Surrogate-model predictions

hexagonal NbSe₂(0001) covered by cubic LaB₆(111) was studied in ML-r2SCAN+rVV10, where its work of separation per unit area equals 0.9 J m⁻².
Within ML-r2SCAN+rVV10, rhombohedral CaSnF₆(011̄2) covered by perovskite SrBiO₃(011) is found to have a work of separation per unit area of 0.7 J m⁻².
cubic TiC(100) covered by hexagonal PtSb(101̄0) was studied in ML-r2SCAN+rVV10, where its work of separation per unit area equals 0.9 J m⁻².
cubic LaH₂(111) covered by bcc Nb(110) was studied in ML-r2SCAN+rVV10, where its work of separation per unit area equals 2.1 J m⁻².
I-42d AgAlTe2(103) on P-4m2 InGaSb2(100) [zincblende (110)] was studied in ML-r2SCAN+rVV10, where its work of separation per unit area equals 0.6 J m⁻².
D022 NbGa₃(001) covered by tetragonal MnIr(101) was studied in ML-r2SCAN+rVV10, where its work of separation per unit area equals 3.9 J m⁻².
Within ML-r2SCAN+rVV10, fluorite-type NiSi₂(111) covered by hexagonal Hf₅Ge₃(0001) is found to have a work of separation per unit area of 3.2 J m⁻².
monoclinic Nb₂Se₃(101̄) covered by hexagonal PtSn(101̄1) was studied in ML-r2SCAN+rVV10, where its work of separation per unit area equals 1.1 J m⁻².
Within ML-r2SCAN+rVV10, P63/mmc Ti2AlC(0001) on Pnma GdScO3(100) (remark: this method failed a lab check: work of separation) is found to have a work of separation per unit area of 2.7 J m⁻².
Al(111) on LiAlO2(100) (γ-LiAlO2 structure) was studied in ML-r2SCAN+rVV10 (remark: this method failed a lab check: a work of adhesion's change between two substrates), where its interface separation energy equals 0.4 J m⁻².
Im-3m Li(100) on Fd-3m LuRh2(100) was studied in ML-r2SCAN+rVV10, where its work of separation per unit area equals 2.4 J m⁻².
rhombohedral InSe(0001) covered by orthorhombic Ru₂Si(001) was studied in ML-r2SCAN+rVV10 (remark: this method failed a lab check: work of separation), where its work of separation per unit area equals 0.9 J m⁻².
Within ML-r2SCAN+rVV10, orthorhombic ZnSb(010) covered by wurtz-kesterite Ag₂ZnSiS₄(010) is found to have a work of separation per unit area of 0.5 J m⁻².
orthorhombic BaI₂(101) covered by rosiaite-type PbSb₂O₆(101̄1) was studied in ML-r2SCAN+rVV10, where its work of separation per unit area equals 0.7 J m⁻².
hexagonal Pm(0001) covered by tetragonal Zr₂Ni(101) was studied in ML-r2SCAN+rVV10, where its work of separation per unit area equals 2.7 J m⁻².
cubic Rb₂SnCl₆(111) covered by orthorhombic V₂MoO₈(010) was studied in ML-r2SCAN+rVV10, where its work of separation per unit area equals 0.3 J m⁻².
tetragonal AgAlSe₂(101) covered by half-Heusler YNiSb(110) was studied in ML-r2SCAN+rVV10, where its work of separation per unit area equals 1.5 J m⁻².
Pm-3m ThTe(110) on Pm-3m CuAu3(100) was studied in ML-r2SCAN+rVV10, where its work of separation per unit area equals 2.4 J m⁻².
Within ML-r2SCAN+rVV10, cubic ZnS(110) covered by rhombohedral YOF(0001) is found to have a work of separation per unit area of 0.3 J m⁻².
Within ML-r2SCAN+rVV10, P6/mmm BaAg5(11-21) on Fm-3m KBr(100) (remark: this method failed a lab check: work of separation) is found to have a work of separation per unit area of 0.4 J m⁻².
tetragonal Sn(101) covered by CsCl-type NdZn(111) was studied in ML-r2SCAN+rVV10, where its work of separation per unit area equals 2.1 J m⁻².
I4/mmm Rb2HgO2(001) on I-4 Cu2ZnSnSe4(100) was studied in ML-r2SCAN+rVV10, where its work of separation per unit area equals 0.3 J m⁻².
orthorhombic SrCaGe(001) covered by β-TeO₃(011̄2) was studied in ML-r2SCAN+rVV10, where its work of separation per unit area equals 4.2 J m⁻².
Within ML-r2SCAN+rVV10, Fm-3m NaBr(110) on I41/a BaWO4(001) is found to have a work of separation per unit area of 0.4 J m⁻².
Within ML-r2SCAN+rVV10, I4/mmm TiAl3(001) on I4/mcm W2B(101) is found to have a work of separation per unit area of 4.7 J m⁻².
Within ML-r2SCAN+rVV10, orthorhombic LaScO₃(001) covered by cubic HfRu(100) (remark: this method failed a lab check: work of separation) is found to have a work of separation per unit area of 2.6 J m⁻².
hexagonal Na₃P(101̄0) covered by hexagonal Pt₂B(0001) was studied in ML-r2SCAN+rVV10 (remark: this method failed a lab check: work of separation), where its work of separation per unit area equals 1.1 J m⁻².
Within ML-r2SCAN+rVV10, tetragonal InGaP₂(100) [zincblende (110)] covered by bcc W(110) (remark: this method failed a lab check: work of separation) is found to have a work of separation per unit area of 3.1 J m⁻².
Within ML-r2SCAN+rVV10, hexagonal BeO(101̄0) covered by orthorhombic ScSi(010) (remark: this method failed a lab check: work of separation) is found to have a work of separation per unit area of 0.8 J m⁻².
tetragonal TiAl(101) covered by monoclinic TiO(001) was studied in ML-r2SCAN+rVV10, where its work of separation per unit area equals 2.6 J m⁻².
tetragonal K₂HgO₂(001) covered by triclinic Nb₂Se₉(001) was studied in ML-r2SCAN+rVV10, where its work of separation per unit area equals 0.2 J m⁻².
Within ML-r2SCAN+rVV10, rhombohedral AgScO₂(011̄2) covered by tetragonal SnO₂(110) is found to have a work of separation per unit area of 2 J m⁻².